Surrogate-model predictions for real and hypothetical materials.

Ni₂TaSi (nickel tantalum silicide) (P6₃/mmc); ML-r2SCAN; predicted band gap Eg 0.00 eV
Na₄Ca₄NbP₄S₁₆ (Cm); ML-r²SCAN+rVV10; predicted band gap Eg 0.90 eV